# A fitted model's guesses for known or invented materials

According to ML-r2SCAN+rVV10, a ScNi2 (111) [Fd-3m]/SnSe2 (0001) [P-3m1] junction (remark: this method failed a lab check) has a work of separation W_sep of 3.36 J m⁻².

According to ML-DFT-r2SCAN, Y5ZrNbO12 (P1) has a hole mass of 4.7 m0.

According to ML-DFT-HSE06, Mg2TaN3 (C2/c) has a predicted energy gap of 2.70 eV.

According to ML-RPBE, the (010) surface of GaSn2 (Cmmm) has a DFT (RPBE) adsorption energy for O* of 0.71 eV.

At the ML-DFT-r2SCAN level, amorphous 29.9Al2O3-58.4SrO-11.7SiO2 (mol%) (remark: a learned potential made the glass) shows an energy of formation (E_form) of -3.18 eV/atom.

According to ML-r2SCAN+rVV10, a VN (100) [Fm-3m]/Xe (110) [Fm-3m] junction (remark: this method failed a lab check) has a work of separation W_sep of 0.25 J m⁻².

According to ML-r2SCAN+rVV10 with HSE06 band edges, the TiS2 (0001) [P-3m1]/ZnGeO3 (0001) [R-3] interface, coincidence cell 2 has a valence band discontinuity ΔE_v (positive if higher in TiS2) of 1.00 eV.

At the ML-DFT-r2SCAN level, Ag5 Rh7 (#12) shows a bulk elastic modulus of 173 GPa.

At the ML-DFT-r2SCAN level, ordered IrIn0.5Al0.5 (#123) shows a G of 90 GPa.

At the ML-DFT-r2SCAN level, Cs6 Ga1 K3 Sb4 (#194) (remark: without LO-TO splitting) shows a highest phonon wavenumber at q = 0 (without LO–TO splitting) of 202 cm^-1.

According to ML-HSE06 on a learned potential's paths, V(Se) migration in magnesium selenide (#225) (ion charge: -2, path: the easiest) has a migration barrier E_m of 1.50 eV.

At the ML-r2SCAN+rVV10 level, Br1 Cl2 Rb3 (#164) shows an average electron effective mass of 0.42 m0.